Neural-network predictions for materials that may not exist (not calculations):

We ran ML-r2SCAN with HSE06 band edges on Fe on Mg's site in Ca2MgZr4ZnO12 (space group R-3) (remark: further charges may be stable) and found that its ε(0/+1) − E_v is 3.3 eV.

When Sr2AlGeP (space group P21/m) is calculated with ML-r2SCAN+rVV10, the shear elastic modulus is 23 GPa.

When Sr2Cr2O5 (space group Pnma) (evaluated at temperature T = 300 K) is calculated with ML-r2SCAN+U, the isotopically pure lattice thermal conductivity is 4 W/mK.

We ran ML-r²SCAN on SrCuGa2Sn (space group Imm2) and found that its predicted electronic band gap is 0.0 eV.

When Re(0001) bonded to V-terminated V2AlC(0001) is calculated with ML-r2SCAN+rVV10 (remark: this method failed a lab check), the work of separation W_sep is 5.8 J m⁻².

We ran ML-r²SCAN on Al4CSN2 (space group I-42m) (evaluated at temperature T = 300 K) and found that its isotopically pure lattice thermal conductivity is 96 W/mK.

When melt-quenched amorphous 67Ga2O3–26.1MgO–7Al2O3 (mol%) is calculated with ML-r2SCAN+rVV10 (remark: a learned potential made the glass), the Young modulus is 118 GPa.

We ran ML-RPBE on the (111) LiP7 surface (space group Fm-3m) and found that its adsorption energy of atomic carbon at the GGA-RPBE level is 3.9 eV.